Compound; Functional; Remark; Electron barrier [eV]
1L SnO contacted by Au (110); ML-r2SCAN+rVV10 with HSE06 band edges; this method failed a lab check; 1.60
1L SnSe contacted by Sn (100); ML-r2SCAN+rVV10 with HSE06 band edges; this method failed a lab check; 0.72
1L ZrNCl contacted by VSe2; ML-r2SCAN+rVV10 with HSE06 band edges; this method failed a lab check; 0.60
1L α-In2Se3 (octahedral In down) contacted by Al (100); ML-r2SCAN+rVV10 with HSE06 band edges; this method failed a lab check; -0.01
1L PtSe2 contacted by V (110); ML-r2SCAN+rVV10 with HSE06 band edges; this method failed a lab check; 1.48
monolayer PtSe2 on NbS2; ML-r2SCAN+rVV10 with HSE06 band edges; this method failed a lab check; 1.56
1L WSi2N4 contacted by IrO2 (110); ML-r2SCAN+rVV10 with HSE06 band edges; this method failed a lab check; 2.16
1L GaSe contacted by Ti3C2Cl2; ML-r2SCAN+rVV10 with HSE06 band edges; this method failed a lab check; 1.24
1L MoSSe (Se side down) contacted by TaN (110); ML-r2SCAN+rVV10 with HSE06 band edges; this method failed a lab check; 0.61
1L SnSe contacted by NbN (100); ML-r2SCAN+rVV10 with HSE06 band edges; this method failed a lab check; 0.33
1L PdSe2 contacted by IrTe2; ML-r2SCAN+rVV10 with HSE06 band edges; this method failed a lab check; 1.21
1L MoSe2 contacted by MoSi2 (110); ML-r2SCAN+rVV10 with HSE06 band edges; this method failed a lab check; 0.55
1L WSi2N4 contacted by IrTe2; ML-r2SCAN+rVV10 with HSE06 band edges; this method failed a lab check; 1.99
1L BiOBr contacted by Td-WTe2; ML-r2SCAN+rVV10 with HSE06 band edges; this method failed a lab check; -0.16
1L PbI2 contacted by ZrC (100); ML-r2SCAN+rVV10 with HSE06 band edges; this method failed a lab check; -0.33
monolayer GaTe on VTe2; ML-r2SCAN+rVV10 with HSE06 band edges; this method failed a lab check; 1.21